# Properties predicted by machine learning for known or invented materials

BaHI(001) on MgO(100) by ML-r²SCAN+rVV10 with HSE06 band edges -> VBO (BaHI relative to MgO) -0.11 eV